Rough figures, taken from calculations and perturbed at random

| Compound | Space group | Case | Functional | Remark | Result |
|---|---|---|---|---|---|
| monoclinic HfO2 | - | S substituting for O paired with W in place of one Hf atom | approximate HSE06 | a level of S_O–W_Hf may be missing | +2/+1 level, VBM-referenced 2.4 eV |
| Al2O3 | C2/m | Mg(Al) diffusing via V(Al) carrying total charge -4, θ-phase | approximate r2SCAN | - | hopping barrier for long-range diffusion (along [0 1 0]) 2.46 eV |
| monoclinic ZrO2 | P21/c | single Sc atom replacing Zr directly beside Y on the Zr sublattice | approximate HSE06 | - | complex binding energy with E_F at mid-gap -0.33 eV |